Estimates for ideal, clean interfaces

Formula, Theory, Remark, Result
P-3m1 Ba5Nb4O15(0001) on R-3c InF3(01-12), ML-r2SCAN+rVV10, -, interface separation energy 0.5 J/m²
HfGe2(001)/WSi2(101), ML-r2SCAN+rVV10, -, interface separation energy 2.53 J/m²
Cu(100)/SnO(001), ML-r2SCAN+rVV10, this method failed a lab check: work of separation, interface separation energy 1.3 J/m²
Pd2Ge(11-21)/Au(111), ML-r2SCAN+rVV10, -, interface separation energy 2.38 J/m²
Pm-3m LuPd(100) on Pm-3m Cu3Au(100), ML-r2SCAN+rVV10, -, interface separation energy 3.29 J/m²
P63/mmc Hf(10-10) on Pnma Ru4Si3(001), ML-r2SCAN+rVV10, -, interface separation energy 4.66 J/m²
Fm-3m ZrO2(110) on R-3 Ba2BiSbO6(10-14), ML-r2SCAN+rVV10, -, interface separation energy 2.1 J/m²
C2/m CuAl(10-1) on Pnma Sr2Si(010), ML-r2SCAN+rVV10, this method failed a lab check: work of separation, interface separation energy 2.15 J/m²
TaP(001)/TiGa3(101), ML-r2SCAN+rVV10, -, interface separation energy 3.95 J/m²
Hf2Si(101)/Mo2N(001), ML-r2SCAN+rVV10, -, interface separation energy 3.58 J/m²
CdP2(010)/TlF(100), ML-r2SCAN+rVV10, -, interface separation energy 0.33 J/m²
RuAl(100)/KGa3(112), ML-r2SCAN+rVV10, this method failed a lab check: work of separation, interface separation energy 3.7 J/m²
Fm-3m Au(111) on P21 HfZrO4(10-2) [ferroelectric hafnia (210)], ML-r2SCAN+rVV10, this method failed a lab check: work of separation, interface separation energy 0.88 J/m²
FeB(001)/SrAl4O7(100), ML-r2SCAN+rVV10, this method failed a lab check: work of separation, interface separation energy 0.84 J/m²
Im-3m Nb(110) on P63/mcm Y5Ge3(0001), ML-r2SCAN+rVV10, -, interface separation energy 2.83 J/m²
YScO3(110)/Fe2O3(01-12), ML-r2SCAN+rVV10, -, interface separation energy 2.05 J/m²
WTe2(001)/Rh(100), ML-r2SCAN+rVV10, -, interface separation energy 1.81 J/m²
V(110) on B-ended MgB2(10−14) (aluminium diboride structure), ML-r2SCAN+rVV10, "this method has passed no lab check, and failed one on pairs that react", work of interfacial separation per unit area 3.51 J/m²
Ni(110)/Mo3B2(201), ML-r2SCAN+rVV10, -, interface separation energy 4.79 J/m²
Hf3Ge2(100)/Zr3GeO8(001), ML-r2SCAN+rVV10, this method failed a lab check: work of separation, interface separation energy 2.92 J/m²
Pm-3n Cr3Si(111) on P-6c2 BaTiSi3O9(0001), ML-r2SCAN+rVV10, this method failed a lab check: work of separation, interface separation energy 1.93 J/m²
AlGaAs2(100) [zincblende (110)]/AlF3(01-12), ML-r2SCAN+rVV10, -, interface separation energy 0.32 J/m²
Ni2In3(01-11)/Na3OCl(110), ML-r2SCAN+rVV10, this method failed a lab check: work of separation, interface separation energy 0.95 J/m²
P4/mmm NbRu(101) on Fm-3m ScS(100), ML-r2SCAN+rVV10, -, interface separation energy 2.03 J/m²
ThN(100)/trigonal Pr2O3(01-11), ML-r2SCAN+rVV10, this method failed a lab check: work of separation, interface separation energy 1.61 J/m²
Pm-3m TbHg(111) on C2/m NbAs2(10-1), ML-r2SCAN+rVV10, -, interface separation energy 2.56 J/m²
Mo3B2(100)/Dy2O2Te(101), ML-r2SCAN+rVV10, this method failed a lab check: work of separation, interface separation energy 2.02 J/m²
HfSe2(0001)/RbTbS2(10-14), ML-r2SCAN+rVV10, -, interface separation energy 0.25 J/m²
Pm-3m FeRh(111) on P63/mmc ScTe(10-13), ML-r2SCAN+rVV10, -, interface separation energy 2.92 J/m²
Pm-3n Nb3Ge(111) on P21/m PbTi3O7(001), ML-r2SCAN+rVV10, this method failed a lab check: work of separation, interface separation energy 2.57 J/m²
P63/mmc Pt2B(0001) on I4/mmm Ba2ZrO4(001), ML-r2SCAN+rVV10, this method failed a lab check: work of separation, interface separation energy 1 J/m²
R3c BiAlO3(11-20) on Pnma BaCu2Se2(001), ML-r2SCAN+rVV10, -, interface separation energy 1.06 J/m²